Machine-learning estimates, not calculations

{"formula": "HfO2", "sg": "Pca21", "case": "Lu atom occupying a Hf site paired with Lu replacing a Hf atom", "xc": "surrogate HSE06", "binding energy (positive if they attract) (Lu_Hf(0) + Lu_Hf(0) → Lu_Hf–Lu_Hf(0)) [eV]": 0.73}
{"formula": "beta-Si3N4", "case": "extra, interstitial hydrogen atom beside a strontium atom occupying a silicon site", "xc": "ML-predicted HSE06", "binding energy in the neutral charge state [eV]": 4.33}
{"formula": "SiC", "sg": "P63mc", "case": "Co migration by the interstitial mechanism, 4H, charge +1", "xc": "surrogate HSE06", "migration barrier [eV]": 2.23}
{"formula": "α-Al2O3", "sg": "R-3c", "case": "C-on-O substitution and Nb occupying one Al site on neighbouring sites", "xc": "ML-predicted HSE06", "binding energy associated with C_O(+4) + Nb_Al(+2) → C_O–Nb_Al(+6) [eV]": -2.23}
{"formula": "monoclinic ZrO2", "sg": "P21/c", "case": "nearest-neighbor pair of Sn substituting for Zr and an As atom occupying a Zr site", "xc": "ML-HSE06", "binding energy at E_F = the conduction band's bottom [eV]": -0.57}